Values estimated by a neural network for known or invented materials (not first-principles results).

* Cu(100)/α-In2Se3 monolayer (octahedral In down) contact: ML-r2SCAN+rVV10 with HSE06 band edges (remark: this method failed a lab check) Φ_Bn -0.44 eV
* RuAl(110) on CuAlO2(01−12) (delafossite structure): ML-r2SCAN+rVV10 with HSE06 band edges Φ_Bn 1.85 eV
* NiGeO4H2 (Pc): ML-r2SCAN+D4 heat of formation -1.40 eV per atom
* SnZnAsP(010) (Cc): ML-r2SCAN meta-GGA ionisation energy 5.24 eV